Surrogate-model predictions

monoclinic HfO2 (P21/c), Zr on Hf's site next to interstitial Co / ML-predicted HSE06 / E$_{bind}$ for Zr$_{Hf}$′ + Co$_{i}$′ ⇌ (Zr$_{Hf}$–Co$_{i}$)′′ (positive = bound): 0.15 eV
diamond-cubic Ge (Fd-3m), interstitial Mn next to interstitial Ni / estimated HSE06 / E$_{bind}$ for E$_{F}$ at midgap (positive = bound): 0.32 eV
HfZrO4 (Pc), As on Zr's site next to Sc on Hf's site, an ordered alloy / surrogate HSE06 / E$_{bind}$ for As$_{Zr}$′′′ + Sc$_{Hf}$′ ⇌ (As$_{Zr}$–Sc$_{Hf}$)′′′′ (positive = bound): -0.2 eV
beta-gallia (C2/m), substitutional Al impurity at the Ga site complexed with a substitutional P impurity at the O site / surrogate HSE06 / E$_{bind}$ for Al$_{Ga}^{×}$ + P$_{O}^{•••••}$ ⇌ (Al$_{Ga}$–P$_{O}$)$^{•••••}$ (positive = bound): 0.08 eV
wurtzite zinc(II) oxide (P6$_{3}$mc), substitutional Sc impurity at the Zn site complexed with a substitutional Si impurity at the Zn site / surrogate HSE06 / E$_{bind}$ for neutral pair from neutral constituents (positive = bound): -0.92 eV
diamond cubic Si (Fd-3m), Ge on Si's site next to P on Si's site / surrogate HSE06 / E$_{bind}$ for Ge$_{Si}^{×}$ + P$_{Si}^{•}$ ⇌ (Ge$_{Si}$–P$_{Si}$)$^{•}$ (positive = bound): -0.01 eV
rutile germanium oxide, substitutional P impurity at the O site complexed with a substitutional Sn impurity at the Ge site / ML-estimated HSE06 / E$_{bind}$ for neutral pair from neutral constituents (positive = bound): -0.02 eV
monoclinic zirconium oxide (P2$_{1}$/c), substitutional Al impurity at the Zr site complexed with a substitutional Ta impurity at the Zr site / ML-predicted HSE06 / E$_{bind}$ for Al$_{Zr}$′ + Ta$_{Zr}^{•}$ ⇌ (Al$_{Zr}$–Ta$_{Zr}$)$^{×}$ (positive = bound): 0.34 eV
corundum (aluminium oxide), substitutional C impurity at the Al site complexed with Cu in an interstitial position / ML-HSE06 / E$_{bind}$ for C$_{Al}$′′′ + Cu$_{i}$′ ⇌ (C$_{Al}$–Cu$_{i}$)′′′′ (positive = bound): 4.17 eV
cuprite dicopper oxide, substitutional F impurity at the O site complexed with H in an interstitial position / ML-HSE06 / E$_{bind}$ for neutral pair from neutral constituents (positive = bound): 0.99 eV
zinc-blende indium(III) phosphide (F-43m), substitutional B impurity at the In site complexed with Cu in an interstitial position / ML-estimated HSE06 / E$_{bind}$ for B$_{In}^{×}$ + Cu$_{i}^{•}$ ⇌ (B$_{In}$–Cu$_{i}$)$^{•}$ (positive = bound): 0.19 eV
wurtzite beryllia (P6$_{3}$mc), substitutional N impurity at the O site complexed with a substitutional Nb impurity at the Be site / ML-predicted HSE06 / E$_{bind}$ for N$_{O}$′ + Nb$_{Be}^{×}$ ⇌ (N$_{O}$–Nb$_{Be}$)′ (positive = bound): 0.6 eV